Output of a DFT surrogate for possibly hypothetical materials (not calculations)

Task: estimate the ML-r2SCAN+rVV10 result for Hg2C2S3I4 in P21/c.
Answer: predicted E_gap 1.96 eV

Task: estimate the ML-DFT (r2SCAN) result for AlMgNaS4Zn in I-4, no. 82.
Answer: predicted E_gap 3.59 eV